formula  space group  system  theory  E_surf [J m-2]
cobalt palladium selenide (CoPd5Se12)  No. 12  (131) surface plane  ML-r2SCAN+rVV10  0.63
tantalum tungsten manganese carbide (Ta5WMnC5)  No. 65  (311) surface plane  ML-r²SCAN  1.98
magnesium mercury zinc selenide (Mg2HgZn2Se5)  No. 119  (1110) surface plane  ML-r2SCAN+rVV10  0.54
potassium cadmium antimonide (KCd2Sb2)  No. 129  (101) surface plane  ML-r2SCAN+rVV10  0.44
(11-20)-oriented Al surface  No. 194  -  ML-r²SCAN  0.99
erbium tin sulfide (Er2SnS5)  No. 44  (110) surface plane  ML-r²SCAN  0.44
(001)-oriented BaAsBiSn2Se surface  No. 38  -  ML-r2SCAN+rVV10  0.45
(10-11)-oriented intermetallic Sr6Pd2Zn surface  No. 162  -  ML-r²SCAN  0.45
mercury chromium oxide (HgCrO4)  No. 15  (11-1) surface plane  ML-r2SCAN+U  0.32
(111)-oriented Cs2SbS3 surface  No. 12  -  ML-r2SCAN+rVV10  0.22
barium mercury oxide (BaHg2O3)  No. 71  (110) surface plane  ML-r²SCAN  0.44
MgNi2F6  P42/mnm  (101) surface  ML-r2SCAN+U  0.87
Ho6WN6F6  R-3  (10-11) surface  ML-r²SCAN  1.14
molybdenum beryllium carbide (Mo3BeC3)  No. 63  (113) surface plane  ML-r²SCAN  1.90
(11-22)-oriented Ta3Sb3O4 surface  No. 194  -  ML-r2SCAN+rVV10  0.89
lutetium copper tantalum oxide (LuCu6Ta7O22)  No. 148  (01-12) surface plane  ML-r²SCAN  1.11
(001)-oriented CuGeC surface  No. 5  -  ML-r²SCAN  0.79
yttrium iron boride (YFe12B6)  No. 166  (01-12) surface plane  ML-r²SCAN  2.49
Y6Mn2Ga  Immm  (010) surface  ML-r²SCAN  1.11
barium calcium molybdenum oxide (Ba2CaMoO6)  No. 2  (010) surface plane  ML-r2SCAN+rVV10  1.14
lead scandium hafnium oxide (PbSc4Hf2O12)  No. 204  (100) surface plane  ML-r²SCAN  1.40
(110)-oriented intermetallic VPtMg4 surface  No. 216  -  ML-r²SCAN  1.08
UTaC2  P63/mmc  (20-21) surface  ML-r²SCAN  2.43
magnesium ruthenium phosphide (MgRuP)  No. 189  (22-41) surface plane  ML-r²SCAN  1.49